A fitted model's guesses:

| Formula | Space group | Method | Remark | Result |
|---|---|---|---|---|
| stack with a mixed oxide of promethium (75%) and barium (25%) between amorphous SiO2 and amorphous HfO2 | - | ML-DFT-r2SCAN | a learned potential made the glass; this method failed a lab check; the HfO2 is largely crystalline | threshold shift -0.825 V |
| BaScAgSeS2 | Cmcm, no. 63 | ML-r2SCAN+rVV10 | - | mean electron effective mass 1.00 m_e |